Estimates for ideal, clean interfaces

Crystal; Method; Remark; Interfacial work of separation [J/m^2]
cubic CaS(100) with a cubic Ca3PN(100) overlayer; surrogate r2SCAN+rVV10; -; 0.81
tetragonal CdSiAs2(101) with a cubic ThGe(100) overlayer; surrogate r2SCAN+rVV10; this method failed a lab check: work of separation; 1.03
P21/m NbSe3(10-1) on P4/mbm YB4(100); surrogate r2SCAN+rVV10; -; 1.18
orthorhombic BaZnF4(010) with a cubic RuAl(110) overlayer; surrogate r2SCAN+rVV10; this method failed a lab check: work of separation; 0.57